According to ML-r²SCAN, Zr5Pd9P7 (space group Amm2, no. 38) has an unscreened plasma energy of the conduction electrons of 1.60 eV.